Approximate values from a learned model for possibly hypothetical materials:

tetragonal InCrCu2 [P4/mmm, tetragonal] by ML-DFT-r2SCAN → energy width of the spin-wave spectrum 212 meV
monoclinic Mo2Sn4MnO12 [C2, monoclinic] by ML-DFT-r2SCAN → energy width of the spin-wave spectrum 15.1 meV
C4H12Co2Cl2O8P2 [P-1] by ML-r2SCAN+U+rVV10 → energy width of the spin-wave spectrum 2.42 meV
triclinic ZnCuC2O6 [P-1, triclinic] by ML-r2SCAN+U → energy width of the spin-wave spectrum 6.1 meV